A fitted model's guesses for possibly hypothetical materials (not simulated directly).

* melt-quenched amorphous Zn$_{25}$As$_{43}$Se$_{32}$: ML-r2SCAN+rVV10 (remark: a learned potential made the glass) per-atom formation energy -0.3 eV per atom